Approximate values: calculated results with some random noise added.

With the approximate HSE06 + SOC functional, the Ev(first layer) - Ev(second layer) for Al0.5Ga0.5N/Al0.3125Ga0.6875N on GaN(0001) (remark: this method failed a lab check: barrier for holes) works out to about 0.21 eV.
The table lists the approximate HSE06 + SOC Ev(first layer) - Ev(second layer) for the Al0.25Ga0.75As0.1875P0.8125–AlAs0.125P0.875 heterointerface, coherently strained to (110)-oriented AlAs0.125P0.875 as about 0.2 eV.
The approximate HSE06 + SOC value of the Ev(first layer) - Ev(second layer) for ZnS0.4375Se0.1875Te0.375/Zn0.5Cd0.5S0.9375Se0.0625 on GaAs(001) is about 0.97 eV.
For the β-Al0.75Ga1.25O3–β-Al1.25Ga0.75O3 heterointerface, coherently strained to (−201)-oriented β-Al1.25Ga0.75O3 (remark: this method failed a lab check: barrier for holes), the Ev(first layer) - Ev(second layer) at the approximate dielectric-dependent hybrid + SOC level of theory is about 0.1 eV.
Density functional theory with approximate HSE06 + SOC puts the Ev(first layer) - Ev(second layer) for Al0.6875Ga0.3125As/In0.3125Al0.4375Ga0.25As0.3125P0.6875 on GaAs(001) at 0.07 eV.
